None of the values below was calculated or measured; each is a machine-learned estimate of what the named method would yield. Some random noise has been added.

System: a defect pair in BN (P63/mmc) with Au occupying one B site next to the N monovacancy (remark: all defects neutral); functional: ML-predicted HSE06; pairwise binding energy: 8.9 eV.
The short answer is that the ML-predicted HSE06 neutral-state binding energy for a complex of the Nb-on-Mo substitution and Mn substituting for Mo at nearest-neighbour separation in MoS2 (P63/mmc) is 0.9 eV.
The ML-predicted HSE06 value of the binding energy (drop in energy from two distant neutral defects to one neutral pair) for a complex of the La_Sc substitutional defect and a single Cl atom replacing O at nearest-neighbour separation in Sc2O3 (Ia-3) is 0.8 eV.
In this work, the neutral-state binding energy for ZnTe containing Sc at a site normally held by Zn and interstitial Zr as nearest neighbours at the ML-predicted HSE06 level is 0.6 eV.
Note on SnO (P4/nmm) containing one H atom in an interstitial position and a single vanadium interstitial as nearest neighbours (remark: all defects neutral): defect-pair binding energy with ML-predicted HSE06 is 0.8 eV.
The binding energy (separated minus paired, all defects neutral) that ML-predicted HSE06 assigns to the Y_Ce substitutional defect and substitutional Sb on the O site in adjacent positions in the CeO2 (Fm-3m) lattice is 1.5 eV.
